Surrogate-model predictions for materials that may not exist (not first-principles results):

Crystal; Space group; Functional; Static index of refraction (electronic only)
ordered N3I3Cl; P-1; ML-r2SCAN+rVV10 shifted to the HSE06 gap; 2.5
radium strontium niobium oxide (RaSrNb4O12); C2; ML-r2SCAN shifted to the HSE06 gap; 2.2
Zn2MnP2O8; P-1; ML-r2SCAN+U shifted to the HSE06 gap; 1.7
cesium cadmium zinc fluoride (Cs3CdZn2F9); P-3m1; ML-r2SCAN shifted to the HSE06 gap; 1.57